## fcc tin, single vanadium impurity atom
ML-DFT (r2SCAN) results
heat of solution with respect to the pure elemental solute: 0.83 eV

## Zn (zinc) (Fm$\bar{3}$m), single scandium impurity atom
ML-DFT (r2SCAN) results
heat of solution with respect to the pure elemental solute: -1.04 eV

## bcc platinum, single copper impurity atom
ML-DFT (r2SCAN) results
heat of solution with respect to the pure elemental solute: -0.42 eV

## β-tungsten, single barium impurity atom
ML-DFT (r2SCAN) results
heat of solution with respect to the pure elemental solute: 7.35 eV

## La (Fm-3m), dilute Al solute
ML-DFT (r2SCAN) results
heat of solution with respect to the pure elemental solute: -0.58 eV

## Re (P63/mmc), dilute Au solute
ML-DFT (r2SCAN) results
heat of solution with respect to the pure elemental solute: 1.18 eV